Surrogate-model predictions

| compound | symmetry | system | theory | remark | result |
|---|---|---|---|---|---|
| diamond-cubic Ge | Fd-3m | extra, interstitial N atom beside substitutional O on the Ge sublattice | estimated HSE06 | - | energy lowering upon pairing, O_Ge(0) + N_i(0) → O_Ge–N_i(0) 1.9 eV |
| monoclinic HfO2 | P21/c | La on Hf's site next to interstitial O | estimated HSE06 | - | reaction energy gain for La_Hf(-1) + O_i(+2) → La_Hf–O_i(+1) 1.25 eV |
| AlN | P63mc | Re_Al with a neighbouring V_Al in charge state +1, wurtzite | ML-estimated r2SCAN | - | migration barrier 3.13 eV |
| zircon-type ZrSiO4 | - | Ba on Si's site next to Ti on Zr's site | ML-HSE06 | shallow levels aren't counted | energy of the +2/+1 transition above the valence band top 0.56 eV |
| 4H-carborundum | P63mc, hexagonal | interstitial vanadium diffusion, q = +1 | ML-estimated r²SCAN | - | migration barrier 2.84 eV |
| wurtzite ZnO | - | Sn replacing a Zn atom paired with a K_i interstitial | surrogate HSE06 | shallow levels aren't counted | (+3/+2) level measured from the valence band maximum 1.93 eV |
| quartz (SiO2) | P3221 | As substituting for Si paired with substitutional Se on the O site at nearest-neighbour distance | ML-HSE06 | - | neutral complex dissociation energy 1.1 eV |
| Si-I | - | nearest-neighbor pair of a Cu_i interstitial and As in place of one Si atom | ML-HSE06 | - | charge-conserving binding energy for As_Si(+1) + Cu_i(+1) → As_Si–Cu_i(+2) -0.42 eV |
| C | Fd-3m | Ti in place of one C atom next to Zn substituting for C | ML-HSE06 | shallow levels aren't counted | -1/-2 level relative to the VBM 4.96 eV |
| Pt | Fm-3m | O_Pt + V_Pt complex, fcc | ML-predicted r2SCAN | - | migration barrier 0.88 eV |
| monoclinic ZrO2 | P21/c | Ta at a site normally held by Zr in the first coordination shell of Cu substituting for Zr | ML-estimated HSE06 | - | energy gain upon Cu_Zr(-1) + Ta_Zr(+1) → Cu_Zr–Ta_Zr(0) 0.4 eV |
| zinc-blende GaP | - | Ru_int in charge state +3 | ML-HSE06 | - | migration barrier 1.54 eV |
| rhombohedral LaAlO3 | - | Hf_La substitutional defect directly beside substitutional Ca on the La site | ML-predicted HSE06 | shallow levels aren't counted | position of the +2/+1 level above the VBM 0.07 eV |
| cubic InP | F-43m | La on the In sublattice next to the P-on-In substitution | ML-HSE06 | - | binding energy with the Fermi level at the valence band's top 0.26 eV |
| fluorite CeO2 | - | nearest-neighbour configuration of Sn substituting for Ce and H at an interstitial site | ML-HSE06 | shallow levels aren't counted | transition level above valence band (+1/0) 3.12 eV |
| cuprite Cu2O | - | Ga substituting for Cu paired with substitutional P on the Cu sublattice | ML-estimated HSE06 | - | binding energy of the pair in charge state +2 0.09 eV |
| Si3N4 | P63/m | interstitial Se diffusion, β-phase, charge +1 | ML-predicted HSE06 | - | migration barrier 0.4 eV |
| zinc-blende GaAs | - | Cd_Ga-F_As pair | ML-predicted HSE06 | - | binding energy (positive if they attract) (Fermi level at the valence band's top) 1.32 eV |
| CaF2 | Fm-3m | nearest-neighbour pair of a single Be atom replacing Ca and the Hf-on-Ca substitution | surrogate HSE06 | - | Fermi-level-dependent binding energy at the conduction band's bottom 0.49 eV |
| β-Ga2O3 | - | F_O-Cl_i complex | ML-HSE06 | - | energy released by the reaction F_O(+1) + Cl_i(0) → F_O–Cl_i(+1) 0.3 eV |
| Si2N2O | Cmc21 | complex of an Al atom occupying a Si site and interstitial F | ML-estimated HSE06 | shallow levels aren't counted | transition level above valence band (-2/-4) 6.59 eV |
| SnO2 | P42/mnm | interstitial Cr diffusion, rutile, charge +1 | surrogate HSE06 | - | energy barrier for diffusion (excluding formation) 0.44 eV |
| rutile GeO2 | - | interstitially diffusing Fe carrying total charge +3 | ML-estimated HSE06 | - | rate-limiting migration barrier 0.76 eV |
| zinc-blende BAs | - | nearest-neighbor pair of Si replacing a B atom and Se substituting for As | ML-estimated HSE06 | - | binding energy of the neutral pair 1.01 eV |